{"compound": "monoclinic Mg2ScTaN4", "space_group": "P2/m, no. 10", "method": "ML-HSE06", "reflectance below the gap": 0.21}
{"compound": "Tb2CoTiO6", "space_group": "R-3", "method": "ML-r²SCAN+U", "isochoric specific heat at 298 K [J/(g K)]": 0.37}